Values estimated by a neural network for known or invented materials (not first-principles results).

Crystal & Symmetry & Functional & Result \\
\hline
triclinic C$_{11}$H$_{11}$NO$_6$ & P$\bar{1}$ & ML-r2SCAN+rVV10 & m$_h$* 9.7 m_e \\
C17F11Cl2Br3O & P-1 & ML-r2SCAN+rVV10 & m$_h$* 7.0 m_e \\
orthorhombic BCuSTe & I2$_1$2$_1$2$_1$ & ML-r2SCAN & m$_h$* 0.56 m_e \\
orthorhombic strontium titanium nitride (Sr$_7$TiN$_6$) & Pbcn & ML-r2SCAN+rVV10, without spin-orbit coupling, averaged at 300 K, over all directions & direction-averaged hole mass 6.4 m_e \\
monoclinic H$_6$N$_2$S$_4$Zn & P2$_1$ & ML-r2SCAN+rVV10 & m$_h$* 2.80 m_e \\
orthorhombic gold tin sulfide (Au$_2$SnS$_3$) & Cmc2$_1$ & ML-r2SCAN+rVV10 & m$_h$* 0.80 m_e \\
monoclinic rubidium barium niobium sulfide (RbBaNbS$_4$) & P2$_1$/m & ML-r2SCAN+rVV10 & m$_h$* 1.49 m_e \\
rhombohedral BiMgO$_{41}$Ta$_{12}$Zr$_4$ & R3 & ML-r2SCAN & m$_h$* 10.5 m_e \\
monoclinic potassium calcium protactinium telluride (K$_3$Ca$_2$PaTe$_6$) & C2/m & ML-r2SCAN+rVV10 & m$_h$* 1.97 m_e \\
monoclinic ClDyH$_2$S$_2$ & C2/c & ML-r2SCAN+rVV10 & m$_h$* 0.97 m_e \\
trigonal AgB$_2$Br$_8$Rb & P$\bar{3}$ & ML-r2SCAN+rVV10 & m$_h$* 3.7 m_e \\
tetragonal cesium lithium mercury selenide (CsLiHgSe$_2$) & I$\bar{4}$m2 & ML-r2SCAN+rVV10 & m$_h$* 0.87 m_e \\
orthorhombic potassium chromium hydride (K$_3$CrH$_7$) & Fmm2 & ML-r2SCAN & m$_h$* 29.4 m_e \\
monoclinic titanium tantalum niobium oxide (Ti$_4$TaNbO$_{13}$) & P2/m & ML-r2SCAN & m$_h$* 2.26 m_e \\
orthorhombic cesium manganese oxide (Cs$_2$MnO$_3$) & Cmcm & ML-r2SCAN+U & m$_h$* 7.6 m_e \\
tetragonal Li$_2$O$_9$PbSiSr$_4$ & I$\bar{4}$2m & ML-r2SCAN & m$_h$* 2.96 m_e \\
InSO4·H2O & C2/c & ML-r2SCAN+U & m$_h$* 4.4 m_e \\
orthorhombic ZnSnSb$_2$ (zinc tin antimonide) & Pna2$_1$ & ML-r2SCAN & m$_h$* 0.306 m_e \\
triclinic AuBrC$_{17}$F$_{17}$N$_7$Se & P$\bar{1}$ & ML-r2SCAN+rVV10 & m$_h$* 6.6 m_e \\
monoclinic strontium tin bromide (SrSn$_2$Br$_6$) & C2/m & ML-r2SCAN+U+rVV10 & m$_h$* 1.39 m_e \\
Nd3Ac5O12 & Ia-3d & ML-r2SCAN & m$_h$* 2.94 m_e \\
monoclinic Cl$_2$HgITl & P2$_1$/m & ML-r2SCAN+rVV10 & m$_h$* 1.48 m_e \\
orthorhombic Al$_4$O$_{24}$Sb$_4$SiTi$_3$ & Cmm2 & ML-r2SCAN+rVV10, averaged at 300 K & direction-averaged hole mass 1.70 m_e \\
trigonal IO$_6$RhTi & P312 & ML-r2SCAN & m$_h$* 2.61 m_e \\